Neural-network predictions for possibly hypothetical materials (not first-principles results):

Sr2CaSn2N2 (011) [P2_1/m]; ML-r2SCAN meta-GGA; work function: 2.91 eV